Formula & Space group & Case & Functional & Remark & Result \\
\hline
tetragonal Ba2Pt2Sr & P4/mbm & - & ML-DFT-HSE06 & - & predicted band gap 0.00 eV \\
Li2SO4 & R-3 & - & ML-DFT-r2SCAN & - & electron effective mass 0.65 m_e \\
amorphous 68.8SiO2-23.7HfO2-7.5Al2O3 (mol%) & - & - & ML-r2SCAN+rVV10 & a learned potential made the glass & formation energy -3.13 eV/atom \\
NiSi2(110) [Fm-3m] contact to Cu2HgSiS4(110) [Pmn21] & - & - & ML-r2SCAN+rVV10 with HSE06 band edges & this method failed a lab check & electron barrier 0.64 eV \\
amorphous Sb25Si18Te57 & - & - & ML-r2SCAN+D3 & a learned potential made the glass & formation energy 0.02 eV/atom \\
monoclinic C3HfMn2(11-2) slab & C2/m & - & ML-DFT-r2SCAN & - & work function 4.12 eV \\
orthorhombic CoFeGa2Li2Mg2O8 & Cmcm & - & ML-r2SCAN, without spin-orbit coupling, over all directions & - & electron effective mass 0.65 m_e \\
InTe(110) [Fm-3m]/MgO(100) [Fm-3m] interface & - & - & ML-r2SCAN+rVV10 & this method failed a lab check & work of separation 0.35 J/m² \\
interface of In0.75Ga0.25As0.625Sb0.375 with Hg0.4375Zn0.125Mg0.4375Se grown on InP(001) & - & - & ML-HSE06 + SOC & this method failed a lab check & electron barrier from the first layer into the second -0.06 eV \\
cubic Al3GaN4 & P-43m & Mn incorporated on the Ga sublattice (Mn_{Ga}) & ML-r2SCAN with HSE06 band edges & further charges may be stable & transition level above valence band (+1/0) 1.81 eV \\
hexagonal hafnium & P63/mmc & isolated Ta impurity & ML-DFT-r2SCAN & - & heat of solution from its element 0.67 eV \\
In2Ge2O7 & Fd-3m & interstitial Be & an ML model of the study of a defect (r2SCAN, against HSE06's band edges) & further charges may be stable & defect's formation energy in mid-gap, under the growth that favours it -0.22 eV \\
tetragonal Ba3GeS8Zr2 & P42/mnm & - & ML-DFT-HSE06 & - & predicted band gap 1.30 eV \\
tetragonal NiSn3Sr & I4mm & one strontium and one nickel atom with their lattice sites swapped, charge: 0 & ML-DFT-r2SCAN & - & energy to exchange two nearby atoms 3.52 eV \\
hexagonal Al5Y(21-30) slab & P6/mmm & - & ML-r2SCAN+rVV10 & - & surface energy 1.20 J/m2 \\
BaTe3(100) [P-421m] with a Lu2Ti2O7(100) [Fd-3m] overlayer & - & - & ML-r2SCAN+rVV10 with HSE06 band edges & - & valence offset (film less substrate) -2.39 eV \\
orthorhombic BaGe2N5P & Pna21 & - & ML-r2SCAN+rVV10 & - & electron effective mass 0.53 m_e \\
amorphous 75WO3-25Bi2O3 (mol%) & - & - & ML-r2SCAN+rVV10 & a learned potential made the glass & formation energy -2.02 eV/atom \\
orthorhombic N4Pr2W & Fddd & - & ML-DFT-r2SCAN & - & formation energy -1.30 eV/atom \\
Co(0001) coating on MgAl2O4(001) (spinel structure) & - & - & ML-r2SCAN+rVV10 with HSE06 band edges & - & electron barrier 3.30 eV \\
Pt3Sn(111) coating on MgWO4(−111) (wolframite structure) & - & - & ML-r2SCAN+rVV10 & this method failed a lab check & work of separation 0.71 J/m² \\
cubic Ba6O9SSi2 & Fm-3m & neutral O vacancy (V_{O}), O-rich regime & ML-DFT-r2SCAN & - & formation energy 6.21 eV \\
hexagonal erbium bromide & P63/m & - & ML-r2SCAN and r2SCAN+rVV10 & - & static dielectric constant 8.0 \\
interface of AlGaP (Al fraction 0.875) with AlAsP (P fraction 0.8125) grown on GaP(001) & - & - & ML-HSE06 + SOC & this method failed a lab check & hole barrier from the first layer into the second -0.11 eV \\